Estimates from a network trained on simulations for materials that may not exist (not first-principles results)

[ML-r2SCAN meta-GGA] Al4Mg2Ge5O18 (space group P1, triclinic): mean electron effective mass = 0.4 electron masses
[ML-r2SCAN meta-GGA] CuMgSb2O7 (space group P-1): mean electron effective mass = 1.8 electron masses
[ML-r2SCAN+rVV10] Si30H38N4Pt6S2 (space group P-1, triclinic): mean electron effective mass = 1.3 electron masses
[ML-r2SCAN meta-GGA] SnMg2O4 (space group Imma, orthorhombic): mean electron effective mass = 0.3 electron masses